Values estimated by a neural network for materials that may not exist (not first-principles results):

Task: estimate the ML-r²SCAN result for a neutral vacancy on the palladium sublattice (VPd) in CaPd2CuAs [No. 129] (at the Pd-rich extreme).
Answer: defect formation energy 1.01 eV

Q: What does ML-r²SCAN give for a neutral vacancy on the sulfur sublattice (VS) in PdThS2 [No. 14] (at the S-rich extreme)?
A: The defect formation energy is 3.09 eV.

Task: estimate the ML-r²SCAN result for a neutral vacancy on the nickel sublattice (VNi) in Pr2Ni [No. 12] (at the Ni-rich extreme).
Answer: defect formation energy 0.71 eV

Task: estimate the ML-r²SCAN result for a neutral vacancy on the tungsten sublattice (VW) in NaTi4W18Bi4 [No. 123] (at the W-rich extreme).
Answer: defect formation energy 2.22 eV

Task: estimate the ML-r²SCAN result for a neutral Cd vacancy in Tl2Mg10Cd4InCeSe16 [Pm] (Cd-rich).
Answer: defect formation energy 0.47 eV

Q: What does ML-r²SCAN give for a neutral vacancy on the germanium sublattice (VGe) in ordered GeSb0.5As1.5 [No. 55] (at the Ge-rich extreme)?
A: The defect formation energy is 1.46 eV.

Q: What does ML-r²SCAN give for a neutral vacancy on the ruthenium sublattice (VRu) in CoSn2IrRuPt [No. 129] (at the Ru-rich extreme)?
A: The defect formation energy is 0.30 eV.

Task: estimate the ML-r2SCAN+U result for a neutral vacancy on the titanium sublattice (VTi) in Fe20TiO32 [No. 155] (at the Ti-rich extreme).
Answer: defect formation energy 12.81 eV

Q: What does ML-r²SCAN give for a neutral Se vacancy in BaGa2Se3S [Ama2] (Se-rich)?
A: The defect formation energy is 2.64 eV.

Q: What does ML-HSE06 give for a neutral O vacancy in Ni2GeO4 [Pnma] (O-rich)?
A: The defect formation energy is 3.55 eV.

Task: estimate the ML-r²SCAN result for a neutral vacancy on the oxygen sublattice (VO) in BiAlTaO6 [No. 149] (at the O-rich extreme).
Answer: defect formation energy 1.03 eV

Q: What does ML-r²SCAN give for a neutral vacancy on the chromium sublattice (VCr) in oP10-CrB4 (at the Cr-rich extreme)?
A: The defect formation energy is 4.62 eV.